Neural-network predictions for known or invented materials (not calculations)

Cu2GeLaSn [P4/nmm]; ML-DFT (r2SCAN); daylight through a 10 nm film: 24.7 %
Cd8Ho8Pb7Sn [Cm]; ML-DFT (r2SCAN); daylight through a 10 nm film: 17.8 %